ML estimates for materials that may not exist:

formula, space group, case, functional, remark, result
non-crystalline As62Ge7Se31, -, -, ML-r2SCAN+rVV10, a learned potential made the glass, energy of formation ΔE_f 0.03 eV per atom
amorphous Si71C11B7N11 at 2.721 g/cm³, -, -, ML-r2SCAN+rVV10, a learned potential made the glass, energy of formation ΔE_f 0.07 eV per atom
non-crystalline Ge25S70Se5, -, -, an ML model of a learned potential, -, mass density ρ_m 2.40 g/cc
AuBaO2, P6_3/mmc, "neutral gold vacancy defect (Vac_Au), Au-rich", ML-r2SCAN, -, energy of formation 1.05 eV